At the ML-DFT-r2SCAN level, V_Te⁰ in GdLuTeO6 [No. 149] (tellurium-rich environment) shows a defect formation energy of 11.0 eV. At the ML-DFT-r2SCAN level, V_Te⁰ in Ca2SiTe4 [No. 62] (tellurium-rich environment) shows a defect formation energy of 2.3 eV. According to ML-DFT-r2SCAN, V_Sn⁰ in ordered Sn0.125Si0.875 [No. 225] (tin-rich environment) has a defect formation energy of 1.8 eV. According to ML-DFT-r2SCAN, V_Pt⁰ in Hf4PtGe [No. 51] (platinum-rich environment) has a defect formation energy of 3.8 eV. At the ML-DFT-r2SCAN level, V_S⁰ in RaCuScS3 [No. 63] (sulfur-rich environment) shows a defect formation energy of 3.8 eV. According to ML-DFT-r2SCAN, V_Ga⁰ in Zn2Cu5Ga4 [No. 55] (gallium-rich environment) has a defect formation energy of 0.4 eV. At the ML-DFT-r2SCAN level, V_Fe⁰ in Fe3CoB2 [No. 43] (iron-rich environment) shows a defect formation energy of 1.8 eV. According to ML-DFT-r2SCAN, V_O⁰ in Cs2SnO3 (cesium stannate) [No. 63] (oxygen-rich environment) has a defect formation energy of 3.4 eV. According to ML-DFT-r2SCAN, V_Ni⁰ in CaPt2Ni2 [No. 139] (nickel-rich environment) has a defect formation energy of 0.7 eV. According to ML-r2SCAN+rVV10, V_Te⁰ in HfTe3 (hafnium tritelluride) [No. 11] (tellurium-rich environment) has a defect formation energy of 0.6 eV. According to ML-DFT-r2SCAN, V_Y⁰ in Y4Pt3Si [No. 6] (yttrium-rich environment) has a defect formation energy of 3.3 eV. According to ML-DFT-r2SCAN, V_C⁰ in Nb4SiC3 [No. 194] (carbon-rich environment) has a defect formation energy of 0.2 eV. At the ML-DFT-r2SCAN level, V_N⁰ in YMoN2 [No. 62] (nitrogen-rich environment) shows a defect formation energy of 2.3 eV. According to ML-DFT-r2SCAN, V_Tc⁰ in Tc2FeB2 [No. 127] (technetium-rich environment) has a defect formation energy of 2.2 eV. At the ML-r2SCAN+rVV10 level, a neutral S vacancy in P4S4 [P21/c] (S-rich) shows a defect formation energy of 1.3 eV. According to ML-DFT-r2SCAN, V_Co⁰ in Sn2ZrCo3 [No. 191] (cobalt-rich environment) has a defect formation energy of 0.2 eV.